# Properties predicted by machine learning for materials that may not exist (not calculations)

When InGaSb (In fraction 0.8125)/InAlSb (In fraction 0.9375) grown on MgTe(001) is calculated with ML-HSE06 + SOC (remark: this method failed a lab check), the conduction band offset ΔEc (positive if lower in In0.8125Ga0.1875Sb) is 0.11 eV.
When the (10-1) surface of Ba5Ga6O14 [P21/c] is calculated with ML-RPBE, the S adsorption energy (RPBE) is 0.23 eV.
We ran ML-r²SCAN+rVV10 with HSE06 band edges on the interface between Al(001) and NaCl(110) and found that its electron injection barrier is 2.66 eV.
We ran ML-r²SCAN+U on CeVO4F [Pnma] and found that its bulk elastic modulus is 100 GPa.
We ran ML-r²SCAN with HSE06's shift on non-crystalline Al0.27In0.07Sb0.27Se0.39 (remark: a learned potential made the glass; this method failed a lab check) and found that its estimated Tauc gap is 1.09 eV.
We ran ML-r²SCAN+rVV10 on hexagonal Ru2Zn [P63/mmc, #194] and found that its bulk elastic modulus is 253 GPa.
We ran ML-r²SCAN on cubic Sc3Ti8Zn4 [Fd-3m, #227] and found that its Drude plasma frequency is 1.32 eV.
We ran ML-PBEsol on trigonal Mg14Ti7O12N9 [P3m1, #156] and found that its shear modulus of elasticity is 144 GPa.
We ran ML-r²SCAN+U+rVV10 and HSE06 on monoclinic Rb3MnCl6 [P21/c, #14] and found that its total (electronic + ionic) dielectric constant is 6.22.
When P6/mmm ZrB2(10-11) on Fm-3m Li2O(111) is calculated with ML-r²SCAN+rVV10 (remark: this method failed a lab check), the work of separation is 0.80 J/m².
We ran ML-r²SCAN+rVV10 on the (010) surface of orthorhombic ZnSbO2At [Cmcm, #63] and found that its surface energy γ is 0.28 J/m².
We ran ML-r²SCAN+rVV10 on non-crystalline Ga0.07Ge0.22As0.2Se0.51 (remark: a learned potential made the glass) and found that its ΔEf is -0.18 eV/atom.
We ran ML-r²SCAN on the (11-20) surface of rhombohedral C22H28Cl6O9 [R3m, #160] and found that its ionization potential (IP) is 6.02 eV.
When the (110) surface of orthorhombic CdIn2GeN4 [Pmn21, #31] is calculated with an ML model of the study of adsorption in HSE06 (starting from r²SCAN's structures), the HSE06 ΔE_ads(H) is -1.07 eV.
When interstitial tellurium diffusion in tetragonal Sc8Rh7Te2 [P4mm, #99] (path: the easiest) is calculated with ML-r²SCAN on a learned potential's paths, the migration barrier is 0.89 eV.
We ran ML-r²SCAN on a film of Lu3In on a-SiO2 (remark: a learned potential made the glass) and found that its work per unit area to separate the interface without relaxation is 2.62 J/m².
When Ir4Ga [I4/mmm] is calculated with ML-r²SCAN, the estimated VBM–CBM gap is 0.00 eV.
When KCrZrS4 [Pm] is calculated with ML-r²SCAN, the ion-clamped dielectric constant (r²SCAN) is 6.33.
We ran ML-r²SCAN on HfC on Si(111), with segregated S and found that its areal energy density of the interface is 0.67 J/m².
We ran ML-HSE06 on lithium at the calcium position in rhombohedral Ca6BeGa2P8 [R3, #146] (remark: further charges may be stable) and found that its (-1/0) acceptor level above the valence band is 0.15 eV.
We ran ML-r²SCAN+rVV10 on Mg4In5Fe [P-1] and found that its estimated VBM–CBM gap is 0.00 eV.
When orthorhombic Cs2ZnSe2 [Cmmm, #65] is calculated with ML-HSE06, the estimated VBM–CBM gap is 3.05 eV.
When hydrogen in an interstitial position in monoclinic MgBe2S3 [Cc, #9] (under the most favorable growth conditions for the defect) is calculated with ML-r²SCAN with HSE06 band edges (remark: further charges may be stable), the defect formation energy at mid-gap is 2.02 eV.
When the (010) surface of triclinic SbB7O12 [P-1, #2] is calculated with ML-r²SCAN, the surface energy γ is 0.27 J/m².